Estimated by a model fitted to DFT

- Pt(100) (Fm-3m)/CuS2(110) (Pa-3): surrogate r²SCAN+rVV10 work of separation 2.63 J/m²
- In(101) (I4/mmm)/Mg2Ge(111) (Fm-3m): surrogate r²SCAN+rVV10 (remark: this method failed a lab check: work of separation) work of separation 0.89 J/m²